Properties predicted by machine learning for real and hypothetical materials (not calculations).

orthorhombic ordered Ga0.2Al0.8P (Imm2, no. 44), (010) face, from the bulk band edges | ML-DFT-HSE06 | CBM depth below vacuum 3.8 eV
monoclinic Ca2FeVO6 (P21/m, no. 11), (010) face, from the bulk band edges | ML-r2SCAN+U | CBM depth below vacuum 4.0 eV
tetragonal NiTaO4 (I41md, no. 109), (103) face, from the bulk band edges | ML-DFT-HSE06 | CBM depth below vacuum 6.3 eV
tetragonal ordered ZnTe0.25Se0.25S0.5 (I-42m, no. 121), (001) face, from the bulk band edges | ML-DFT-HSE06 | CBM depth below vacuum 3.3 eV